amorphous W75Zr14P11 oxide | ML-r2SCAN with HSE06's shift (remark: a learned potential made the glass; this method failed a lab check) | estimated band gap energy by the Tauc method 4.1 eV
CaPtSi(201) surface (P2₁3) | ML-r2SCAN | work function φ 3.8 eV
ordered Co₃Ge₀.₅Si₀.₅ (Pmm2) | ML-r2SCAN | estimated band gap 0.0 eV
TlBa₂As₂F₁₁(112) surface (I4/mmm), from the bulk band edges | ML-r2SCAN+U | VBM depth below vacuum 6.6 eV
Li contact to 6H-SiC(0001) | ML-r2SCAN | specific interface energy γi 1.2 J m⁻²
a-W–Si–S (21 at.% W, 50 at.% Si and 29 at.% S) | ML-r2SCAN (remark: a learned potential made the glass) | static k value 13
AgSi₂Pt₂O₆F₆ (Pc) | ML-r2SCAN+rVV10 and HSE06 | static dielectric constant 9
InP₃O₉ (Cc) | ML-HSE06 | electronic dielectric constant 2.4
Cs₂STe₈O₈ (P4̄b2), temperature: 300 | ML-r2SCAN+rVV10 | lattice contribution to the thermal conductivity at 300 K (directional average, single isotope per element, r2SCAN + BTE) 0.4 W/m·K
KScW₂O₈ (P3̄m1) | ML-r2SCAN+rVV10 | valence-band hole effective mass 3 m0
a-W–Ag–Si–Se (50 at.% W, 3 at.% Ag, 20 at.% Si and 27 at.% Se) | ML-r2SCAN (remark: a learned potential made the glass) | static k value 17
MgAg₆Al (P6̄m2) | ML-r2SCAN | estimated band gap 0.0 eV